Values estimated by a neural network (not calculations).

[ML-r2SCAN+rVV10 with HSE06 band edges] SmSF(001) with a Mg(0001) overlayer (remark: this method failed a lab check; 4f levels left out): ΦBn = -0.33 eV
[ML-r2SCAN+rVV10 with HSE06 band edges] Pa-3 PdAs2(110) on I-42d SiO2(100) (remark: this method failed a lab check): ΦBn = 3.59 eV
[ML-r2SCAN+rVV10 with HSE06 band edges] Cu2ZnGeS4(001) with a NbC(100) overlayer (remark: this method failed a lab check): ΦBn = 0.48 eV
[ML-r2SCAN+rVV10 with HSE06 band edges] Ba2SnO4(001) with a Pa(110) overlayer (remark: this method failed a lab check): ΦBn = 0.14 eV
[ML-r2SCAN+rVV10 with HSE06 band edges] I4/mmm NbPd3(112) on C2/c YNbO4(22-1) (remark: this method failed a lab check): ΦBn = 1.32 eV
[ML-r2SCAN+rVV10 with HSE06 band edges] YOF(0001) with a Zr5Si3(0001) overlayer (remark: this method failed a lab check): ΦBn = 1.50 eV
[ML-r2SCAN+rVV10 with HSE06 band edges] trigonal La2O3(0001) with a LiZn(110) overlayer, coincidence cell 2 (remark: this method failed a lab check): ΦBn = 1.64 eV
[ML-r2SCAN+rVV10 with HSE06 band edges] Y2SiO5(11-1) with a Pt2Si3(0001) overlayer (remark: this method failed a lab check): ΦBn = 2.13 eV
[ML-r2SCAN+rVV10 with HSE06 band edges] BaSb2O6(11-20) with a MnPt(001) overlayer (remark: this method failed a lab check): ΦBn = 0.94 eV
[ML-r2SCAN+rVV10 with HSE06 band edges] KBr(100) with a ScB2(11-20) overlayer (remark: this method failed a lab check): ΦBn = 1.36 eV
[ML-r2SCAN+rVV10 with HSE06 band edges] YCrO3(001) with an Ag(110) overlayer (remark: this method failed a lab check): ΦBn = 2.39 eV
[ML-r2SCAN+rVV10 with HSE06 band edges] LaSb5O12(10-14) with an YSe(100) overlayer (remark: this method failed a lab check): ΦBn = 0.84 eV
[ML-r2SCAN+rVV10 with HSE06 band edges] LaAsTe(001) with a Ni3Si(110) overlayer (remark: this method failed a lab check): ΦBn = 0.08 eV
[ML-r2SCAN+rVV10 with HSE06 band edges] HgF2(110) with a TiAl(110) overlayer (remark: this method failed a lab check): ΦBn = -0.31 eV
[ML-r2SCAN+rVV10 with HSE06 band edges] P63/mcm Zr5Al3C(0001) on I4/mcm SrS2(112) (remark: this method failed a lab check): ΦBn = 0.88 eV
[ML-r2SCAN+rVV10 with HSE06 band edges] hexagonal GaN(0001)A with a TiSi2(010) (Cmcm) overlayer, coincidence cell 3 (remark: this method failed a lab check): ΦBn = 1.06 eV
[ML-r2SCAN+rVV10 with HSE06 band edges] P-3m1 Ni2In3(01-11) on Fd-3m La2Zr2O7(110) (remark: this method failed a lab check): ΦBn = 1.93 eV
[ML-r2SCAN+rVV10 with HSE06 band edges] P63/mmc Ti2AlN(0001) on R-3c LaAlO3(01-12) (remark: this method failed a lab check): ΦBn = 1.96 eV
[ML-r2SCAN+rVV10 with HSE06 band edges] TaON(100) with a CuSe2(010) overlayer (remark: this method failed a lab check): ΦBn = 0.79 eV
[ML-r2SCAN+rVV10 with HSE06 band edges] Fm-3m Co2MnSn(111) on R-3m RbLuO2(0001) (remark: this method failed a lab check): ΦBn = 4.42 eV
[ML-r2SCAN+rVV10 with HSE06 band edges] P63/mmc MnSb(10-10) on P42/nmc HfO2(001) (remark: this method failed a lab check): ΦBn = 1.83 eV
[ML-r2SCAN+rVV10 with HSE06 band edges] ZnTe(100) with an In(101) overlayer (remark: this method failed a lab check): ΦBn = 1.39 eV
[ML-r2SCAN+rVV10 with HSE06 band edges] I4/mcm CuAl2(101) on I-42d AgInS2(101) (remark: this method failed a lab check): ΦBn = 0.02 eV
[ML-r2SCAN+rVV10 with HSE06 band edges] Cu2ZnSnS4(100) with a MoN(10-10) overlayer (remark: this method failed a lab check): ΦBn = 0.50 eV